Estimated by a model fitted to DFT

ML-estimated r2SCAN+rVV10 run on Fm-3m ThN(100) on P6/mmm LaCu2(0001) finished: work of interfacial separation = 2.4 J m⁻²
ML-estimated r2SCAN+rVV10 run on SrZnF4(101)/ZnCN2(110) interface finished: work of interfacial separation = 1 J m⁻²
ML-estimated r2SCAN+rVV10 run on P4/mmm MnGa(001) on R-3m PdCoO2(0001) finished: work of interfacial separation = 5 J m⁻²
ML-estimated r2SCAN+rVV10 run on Fe(100)/LaAsTe(001) interface (remark: this method failed a lab check: work of separation) finished: work of interfacial separation = 2.2 J m⁻²
ML-estimated r2SCAN+rVV10 run on Pt(111)/AlF3(10-11) interface (remark: this method failed a lab check: work of separation) finished: work of interfacial separation = 0.4 J m⁻²
ML-estimated r2SCAN+rVV10 run on MnGa(001)/KYS2(0001) interface (remark: this method failed a lab check: work of separation) finished: work of interfacial separation = 0.2 J m⁻²
ML-estimated r2SCAN+rVV10 run on LuPO4(100)/KBr(110) interface finished: work of interfacial separation = 0.5 J m⁻²
ML-estimated r2SCAN+rVV10 run on Pd3Sn(110)/RhSi(110) interface finished: work of interfacial separation = 3.2 J m⁻²